Neural-network predictions for possibly hypothetical materials (not simulated directly):

hexagonal Hf2ReB6 [P6/mmm, hexagonal] was studied in ML-DFT-r2SCAN, where its energy of formation equals -0.71 eV per atom.

Within ML-DFT-r2SCAN, rhombohedral Hf4Zr6Te3AsSe8 [R-3, rhombohedral] is found to have an energy of formation of -1.33 eV per atom.